Throughout this document, values are a machine-learned model's estimates of what the named functional would produce, not calculations or measurements. Some random noise has been added.

ML-predicted HSE06 hybrid DFT | the defect in diamond-cubic Ge made by adding an interstitial Na atom to the vacancy-dopant cluster P4V (remark: all defects neutral) | interstitial-to-cluster binding energy | 2.9 eV
In ML-predicted r2SCAN meta-GGA, the dopant segregation energy (best interface site relative to the semiconductor interior, negative if the interface is preferred) associated with substitutional Sn at the interface that Si(001) forms with NiZn (remark: an idealized interface) is -0.6 eV.
The value we adopt for the ML-predicted HSE06 hybrid DFT binding energy E$_b$ (energy released on pairing) for neutral pair from neutral constituents of an In–Al defect pair (In$_{Si}$–Al$_{Si}$) in elemental silicon is 0.14 eV.
The ML-predicted r2SCAN meta-GGA result for the segregation energy (best interface site versus semiconductor bulk, negative values favour pile-up) of In on the Ge sublattice at the interface of YC2 on Ge(111) (remark: an idealized interface) is -0.96 eV.
Using ML-predicted r2SCAN meta-GGA, we find that the interfacial dopant segregation energy for the Se_Si substitutional defect at the ScRu (relaxed from COD 1523180)/Si(111) interface (remark: an idealized interface) is -2.0 eV.
Density functional theory with ML-predicted HSE06 hybrid DFT puts the binding energy of the complex (neutral pair from neutral constituents, energy released on pairing) for C_i-C_O in bixbyite indium sesquioxide (Ia-3, #206) at 3.0 eV.
According to ML-predicted r2SCAN meta-GGA, the dopant segregation energy (positive if the dopant prefers the semiconductor interior to every interface site) for interstitial Cu at the interface between Mg and Si(110) (remark: an idealized interface) equals -0.9 eV.
The ML-predicted HSE06 hybrid DFT value of the association energy for neutral defects (energy cost of separating the pair) for a Cu dopant on a Ge site neighboring an interstitial Nb atom (Cu(Ge)–Nb(i)) in zinc-blende Si0.5Ge0.5 (F-43m, #216, modeled as an ordered alloy) is about 1.82 eV.
With the ML-predicted HSE06 hybrid DFT functional, the binding energy Eb (neutral pair from neutral constituents, positive = bound) for a pair made of a substitutional La impurity at the Al site and the Ti interstitial in alpha-aluminum(III) oxide works out to 0.8 eV.
The entry for Al on a host lattice site at the interface that Ge(111) forms with Sn (white tin) (remark: an idealized interface) records the ML-predicted r2SCAN meta-GGA solute segregation energy (energy with the dopant at its preferred interface site less that with it in the semiconductor) as -0.1 eV.
